Rough figures, taken from calculations and perturbed at random.

Based on approximate HSE, the migration energy (E_m) for three-dimensional transport for Ge_{i} migration in diamond-cubic C (2+ charge state) is estimated at 5.0 eV.
Entry for vanadium migration by the interstitial mechanism in CaF2 (Fm-3m, fluorite-type, charge +3, unpaired electrons: 2) (remark: r2SCAN's barrier changed by -0.44 eV from the smaller supercell to the larger, so it may not be converged in the cell's size): approximate HSE migration energy (E_m) for three-dimensional transport = 2.2 eV.
Next is Mg on α-Ga2O3(0001) (remark: this method failed its lab check), where approximate r2SCAN with HSE06 band edges puts the n-type Schottky barrier at -0.34 eV.
Method: approximate r2SCAN+rVV10 with HSE06 band edges; property: conduction band step from ZrSeS to PbBi2Te4; structure: the 2D heterostructure PbBi2Te4/ZrSeS; value: about -0.21 eV.
In this work, the E_rel (As site, AlAs atomic layer 2, main interface site = 0) for carbon occupying the arsenic site at the boundary between the AlAs layer and the underlying GaAs(001) (impurity sheet density 1.56×10¹⁴ cm⁻²) at the approximate HSE level is 0.00 eV.
Approximate HSE predicts the pair binding energy (V_{La} (q = -2) + V_{O} (q = +2) -> (V_{La}-V_{O}) (q = 0), positive if bound) for an oxygen–lanthanum divacancy (V_{O}–V_{La}) in rhombohedral LaAlO3 (#167) to be about 0.90 eV.
This section concerns an oxygen–magnesium divacancy (V_{O}–V_{Mg}) in rocksalt MgO, whose pair binding energy (V_{Mg} (q = -2) + V_{O} (q = +1) -> (V_{Mg}-V_{O}) (q = -1), positive if bound) in approximate HSE is about 1.64 eV.
Approximate HSE puts the pair binding energy (neutral pair from neutral constituents, positive if bound) for a lithium–lithium defect pair (Li_{Ga}–Li_{Ga}) in α-GaN (remark: the host may rearrange around Li_Ga–Li_Ga(0)) at 1.5 eV.
